Estimates for ideal, clean interfaces

SrGd₂O₄(100) [Pnma]/CaZn₂P₂(0001) [P3̄m1] interface
functional: estimated r2SCAN+rVV10
interfacial work of separation: 0.7 J/m²